Neural-network predictions for real and hypothetical materials (not first-principles results):

[ML-HSE06] NaLiSnWN4 (Pm): electronic part of the relative permittivity (εel) = 4.84
[ML-HSE06] sodium gallium sulfide Na3GaS3 (P21/c): electronic part of the relative permittivity (εel) = 3.63